* Ga0.4375In0.5625As/Zn0.375Cd0.25Mg0.375Se0.875Te0.125 heterojunction grown on InAs(001): ML-HSE06 with spin–orbit coupling (remark: this method failed a lab check) electron barrier from the first layer into the second 0.78 eV